Predictions of a model fitted to DFT for possibly hypothetical materials (not first-principles results).

Q: What does ML-r2SCAN meta-GGA give for Pa2ZrBC [Cmme]?
A: The abs. cross section per particle volume (small sphere in water, 400–700 nm) is 14.8 μm²/μm³.

Q: What does ML-r2SCAN meta-GGA give for Au4Cu8Ca [P6/mmm]?
A: The abs. cross section per particle volume (small sphere in water, 400–700 nm) is 23.7 μm²/μm³.

Q: What does ML-r2SCAN meta-GGA give for Mo8VNb3 [Immm]?
A: The abs. cross section per particle volume (small sphere in water, 400–700 nm) is 10.0 μm²/μm³.

Task: estimate the ML-r2SCAN meta-GGA result for SnNi2Sc2 [Immm].
Answer: abs. cross section per particle volume (small sphere in water, 400–700 nm) 15.5 μm²/μm³

Q: What does ML-r2SCAN meta-GGA give for Mg2AlPd8 [Immm]?
A: The abs. cross section per particle volume (small sphere in water, 400–700 nm) is 18.1 μm²/μm³.

Task: estimate the ML-r2SCAN meta-GGA result for Al6CuRh5 [Immm].
Answer: abs. cross section per particle volume (small sphere in water, 400–700 nm) 23.9 μm²/μm³

Q: What does ML-r2SCAN meta-GGA give for Sr2Rh6Al5 [I4/mmm]?
A: The abs. cross section per particle volume (small sphere in water, 400–700 nm) is 22.6 μm²/μm³.

Q: What does ML-r2SCAN meta-GGA give for PdNb4Ta5 [P4/mmm]?
A: The abs. cross section per particle volume (small sphere in water, 400–700 nm) is 16.1 μm²/μm³.

Q: What does ML-r2SCAN meta-GGA give for Y3AgZn8 [R3m]?
A: The abs. cross section per particle volume (small sphere in water, 400–700 nm) is 18.1 μm²/μm³.

Task: estimate the ML-r2SCAN meta-GGA result for Ta2Nb2Ni [P2/m].
Answer: abs. cross section per particle volume (small sphere in water, 400–700 nm) 13.2 μm²/μm³

Q: What does ML-r2SCAN meta-GGA give for AuSi2 [Cmce]?
A: The abs. cross section per particle volume (small sphere in water, 400–700 nm) is 9.3 μm²/μm³.

Task: estimate the ML-r2SCAN meta-GGA result for Y4PtZn2Al [R-3m].
Answer: abs. cross section per particle volume (small sphere in water, 400–700 nm) 17.4 μm²/μm³

Q: What does ML-r2SCAN meta-GGA give for Pd8Ag7NiInAl7 [Imm2]?
A: The abs. cross section per particle volume (small sphere in water, 400–700 nm) is 25.2 μm²/μm³.

Q: What does ML-r2SCAN meta-GGA give for Zn4Au3Ge4 [Immm]?
A: The abs. cross section per particle volume (small sphere in water, 400–700 nm) is 10.3 μm²/μm³.

Task: estimate the ML-r2SCAN meta-GGA result for NbTi3C4 [I4/mmm].
Answer: abs. cross section per particle volume (small sphere in water, 400–700 nm) 9.5 μm²/μm³

Task: estimate the ML-r2SCAN meta-GGA result for Cr14ScEr14Ge8 [I-43m].
Answer: abs. cross section per particle volume (small sphere in water, 400–700 nm) 13.6 μm²/μm³

Task: estimate the ML-r2SCAN meta-GGA result for Ir2BaSrN2 [P-4m2].
Answer: abs. cross section per particle volume (small sphere in water, 400–700 nm) 27.4 μm²/μm³

Q: What does ML-r2SCAN meta-GGA give for NiCo3Mn4 [P4/mmm]?
A: The abs. cross section per particle volume (small sphere in water, 400–700 nm) is 10.8 μm²/μm³.

Task: estimate the ML-r2SCAN meta-GGA result for ScMnGe [P4/nmm].
Answer: abs. cross section per particle volume (small sphere in water, 400–700 nm) 15.3 μm²/μm³

Q: What does ML-r2SCAN meta-GGA give for Be3RhSi4 [Pm]?
A: The abs. cross section per particle volume (small sphere in water, 400–700 nm) is 9.3 μm²/μm³.

Q: What does ML-r2SCAN meta-GGA give for Cu9MgTmHo [Pbcn]?
A: The abs. cross section per particle volume (small sphere in water, 400–700 nm) is 22.9 μm²/μm³.

Q: What does ML-r2SCAN meta-GGA give for Sr4FePt [I41/amd]?
A: The abs. cross section per particle volume (small sphere in water, 400–700 nm) is 38.2 μm²/μm³.

Q: What does ML-r2SCAN meta-GGA give for Ca2Au2C6Fe3 [Cccm]?
A: The abs. cross section per particle volume (small sphere in water, 400–700 nm) is 15.8 μm²/μm³.

Q: What does ML-r2SCAN meta-GGA give for Au5Ag2Zn5Mg4Li4 [R-3m]?
A: The abs. cross section per particle volume (small sphere in water, 400–700 nm) is 23.9 μm²/μm³.